Estimates for ideal, clean interfaces

crystal; theory; remark; interfacial work of separation [J m-2]
CoPt(101)/Pd3P2S8(0001) stack; ML-r2SCAN+rVV10; this method failed a lab check: work of separation; 1.1
film of RuAl(110) on SnO(001) (litharge structure); ML-r2SCAN+rVV10; this method failed a lab check: a work of adhesion's change between two substrates; 1.6
R-3m Ca2AsI(0001) on R-3 MnTiO3(0001); ML-r2SCAN+rVV10; -; 0.3
Ho(0001)/K2SnCl6(111) stack; ML-r2SCAN+rVV10; this method failed a lab check: work of separation; 1.8
I-4 Cu2ZnSnS4(001) on F-43m GaP(100); ML-r2SCAN+rVV10; -; 1.8
VP(10-10)/CsN3(100) stack; ML-r2SCAN+rVV10; this method failed a lab check: work of separation; 0.2
Cu3Ge(100)/BaSi2O5(100) stack; ML-r2SCAN+rVV10; this method failed a lab check: work of separation; 0.3
Rb2S3(110)/Cu2MgSiS4(010) stack; ML-r2SCAN+rVV10; -; 0.5
P63/mmc Ti2AlN(0001) on Pm-3m YZn(100); ML-r2SCAN+rVV10; -; 3.7
Rh2P(110)/Si(110) stack; ML-r2SCAN+rVV10; this method failed a lab check: work of separation; 3.4
Mg(0001)/Lu(10-11) stack; ML-r2SCAN+rVV10; -; 1.9
Ti(10-10)/CaGa4O7(100) stack; ML-r2SCAN+rVV10; this method failed a lab check: work of separation; 4.1
P-3m1 Mg3Sb2(01-11) on C2/c Y2SiO5(11-1); ML-r2SCAN+rVV10; -; 0.8
Pm-3m ThTe(110) on P21/m Bi2In4S9(001); ML-r2SCAN+rVV10; this method failed a lab check: work of separation; 1.8
P63/mmc LiO(11-20) on F-43m SiC(110); ML-r2SCAN+rVV10; -; 2.4
Zn(0001) on SiC(11−20) (4H structure); ML-r2SCAN+rVV10; this method failed its lab check; 1.7
film of Zr(0001) on B-terminated AlB2(0001) (aluminium diboride structure); ML-r2SCAN+rVV10; this method has passed no lab check, and failed one on pairs that react; 5.2
Pd3Te2(010)/Hf3Ge2(111) stack; ML-r2SCAN+rVV10; -; 3
I4/mmm TaNi2(001) on P4/mbm Ta3B2(110); ML-r2SCAN+rVV10; -; 5
PtSi(101)/CoSi2(110) stack; ML-r2SCAN+rVV10; -; 3.3
Bi4Se3(0001)/SrTl(111) stack; ML-r2SCAN+rVV10; -; 1
Ru(0001)/LaOBr(001) stack; ML-r2SCAN+rVV10; this method failed a lab check: work of separation; 0.5
film of W(110) on Nb2C(01−11) (anti-CdI2 structure); ML-r2SCAN+rVV10; this method has passed no lab check, and failed one on pairs that react; 4.8
film of Pd(111) on MgWO4(−111) (wolframite structure); ML-r2SCAN+rVV10; this method failed a lab check: a work of adhesion's change between two substrates; 1